Output of a DFT surrogate for materials that may not exist:

At the ML-r2SCAN level, glassy Co<sub>63</sub>Sc<sub>20</sub>Ta<sub>17</sub> (remark: a learned potential made the glass) shows a volumetric mass density of 9.04 g/cm³.

According to ML-r2SCAN+rVV10, (TeO<sub>2</sub>)<sub>0.55</sub>(HfO<sub>2</sub>)<sub>0.45</sub> glass (remark: a learned potential made the glass) has a volumetric mass density of 6.77 g/cm³.

According to ML-r2SCAN+rVV10, (La<sub>2</sub>O<sub>3</sub>)<sub>0.439</sub>(ZrO<sub>2</sub>)<sub>0.36</sub>(SiO<sub>2</sub>)<sub>0.201</sub> glass (remark: a learned potential made the glass) has a volumetric mass density of 5.67 g/cm³.

According to ML-r2SCAN+rVV10, amorphous Si66B24W10 oxide (remark: a learned potential made the glass) has a volumetric mass density of 2.64 g/cm³.

According to ML-r2SCAN+rVV10, amorphous TaSiBOxNy (Ta:Si:B = 48:35:17, O:N = 62:38) (remark: a learned potential made the glass) has a volumetric mass density of 5.92 g/cm³.

According to ML-r2SCAN+rVV10, (Ta<sub>2</sub>O<sub>5</sub>)<sub>0.53</sub>(Nb<sub>2</sub>O<sub>5</sub>)<sub>0.33</sub>(La<sub>2</sub>O<sub>3</sub>)<sub>0.14</sub> glass (remark: a learned potential made the glass) has a volumetric mass density of 6.33 g/cm³.

According to ML-r2SCAN+rVV10, Sb<sub>11</sub>Te<sub>73</sub>Se<sub>16</sub> glass (remark: a learned potential made the glass) has a volumetric mass density of 5.65 g/cm³.

According to ML-r2SCAN+rVV10, Si<sub>0.94</sub>Zr<sub>0.06</sub>O<sub>0.898</sub>N<sub>0.735</sub> glass (remark: a learned potential made the glass) has a volumetric mass density of 2.86 g/cm³.

At the ML-r2SCAN+rVV10 level, (TeO<sub>2</sub>)<sub>0.837</sub>(La<sub>2</sub>O<sub>3</sub>)<sub>0.087</sub>(B<sub>2</sub>O<sub>3</sub>)<sub>0.076</sub> glass (remark: a learned potential made the glass) shows a volumetric mass density of 5.37 g/cm³.

According to ML-r2SCAN+rVV10, amorphous Ga36Ta35Ag29 oxide (remark: a learned potential made the glass) has a volumetric mass density of 7.13 g/cm³.

At the ML-r2SCAN+rVV10 level, amorphous Si40Sc37B23 oxide (remark: a learned potential made the glass) shows a volumetric mass density of 2.76 g/cm³.

According to ML-r2SCAN+rVV10, Ge<sub>46</sub>Si<sub>21</sub>Se<sub>33</sub> glass (remark: a learned potential made the glass) has a volumetric mass density of 4.37 g/cm³.

At the ML-r2SCAN+rVV10 level, (La<sub>2</sub>O<sub>3</sub>)<sub>0.361</sub>(SiO<sub>2</sub>)<sub>0.639</sub> glass (remark: a learned potential made the glass) shows a volumetric mass density of 4.79 g/cm³.

According to ML-r2SCAN+rVV10, La<sub>0.92</sub>Hf<sub>0.08</sub>O<sub>0.722</sub>N<sub>0.545</sub> glass (remark: a learned potential made the glass) has a volumetric mass density of 6.33 g/cm³.

At the ML-r2SCAN+rVV10 level, Zn<sub>0.83</sub>Zr<sub>0.17</sub>O<sub>0.279</sub>N<sub>0.594</sub> glass (remark: a learned potential made the glass) shows a volumetric mass density of 5.52 g/cm³.

At the ML-r2SCAN level, glassy Co<sub>66</sub>Zr<sub>14</sub>Nb<sub>5</sub>B<sub>15</sub> (remark: a learned potential made the glass) shows a volumetric mass density of 8.09 g/cm³.